| formula | method | remark | static relative permittivity ε_r |
|---|---|---|---|
| melt-quenched amorphous Al2O3-TiO2-ZrO2 (molar ratio 43.9:33.1:23) | ML-r²SCAN | a learned potential made the glass | 15 |